# Predictions of a model fitted to DFT for possibly hypothetical materials (not first-principles results)

* RaZn2As2(0001) surface (space group P-3m1, No. 164), from the bulk band edges: ML-HSE06 IP 4.48 eV
* Be2OS(114) surface (space group P-4m2, No. 115), from the bulk band edges: ML-r2SCAN IP 6.54 eV
* Sr2Cu2HfO5 (space group C2/m), (11-3) surface, from the bulk band edges: ML-r2SCAN IP 4.22 eV
* CaScF5(001) surface (space group Immm, No. 71), from the bulk band edges: ML-r2SCAN IP 9.76 eV